Within ML-r2SCAN with HSE06's shift, WON glass (30.4 at.% W, 26.5 at.% O and 43.2 at.% N) (remark: a learned potential made the glass; this method failed a lab check) is found to have an estimated Tauc gap of 2.75 eV.

Within ML-RPBE, the (001) surface of HfRhAsO (P4/nmm) is found to have an adsorption energy of H by RPBE of -0.33 eV.

Within ML-r2SCAN, a La/CdTe(001) Schottky junction is found to have an interface energy of -3.14 J/m².

Ba7MgBr7ClF8 (P4/nmm, no. 129) (temperature: 300 K) was studied in ML-r2SCAN, where its isotopically pure lattice thermal conductivity equals 1.27 W/(m K).

ordered Ba0.75Sr0.25SnO3 (Pmmm, no. 47) was studied in ML-r2SCAN, where its electronic permittivity equals 4.23.

the β-Al1.25In0.25Ga0.5O3/β-AlxIn1−xGaO3 (x = 0.75) interface, (010) orientation, at the in-plane lattice constant of β-AlGaO3 was studied in an ML model of a dielectric-dependent hybrid+SOC (remark: this method failed a lab check), where its hole barrier from the first layer into the second equals -0.18 eV.

GeTiO4 (P2/c, no. 13) (temperature: 300) was studied in ML-r2SCAN, where its mean lattice thermal conductivity with one isotope of each element at 300 K by the Boltzmann equation in r2SCAN equals 11.3 W/(m K).

MnFeIrSi (Pmmn, no. 59) was studied in ML-r2SCAN, where its plasma frequency equals 2.71 eV.